Output of a DFT surrogate for known or invented materials (not first-principles results).

melt-quenched amorphous Ge53Te28Se19 was studied in ML-r2SCAN (remark: a learned potential made the glass), where its low-frequency dielectric constant equals 27.5.